Estimated by a model fitted to DFT

| formula | method | work of separation [J/m²] |
|---|---|---|
| Fm-3m NbN(100) on P-3m1 PtSe2(0001) | ML-estimated r2SCAN+rVV10 | 1.27 |